Approximate values from a learned model for real and hypothetical materials (not first-principles results).

Crystal, Symmetry, System, Method, Remark, E(0/-) - E_VBM [eV]
Ag2SiTeS2, "Imm2, No. 44", Ag-on-Si antisite defect, ML-hybrid DFT (HSE06), further charges may be stable, 0.47